Within ML-HSE, H12 S1 Tc2 Y5 [P212121, orthorhombic] is found to have a predicted electronic band gap of 0.57 eV.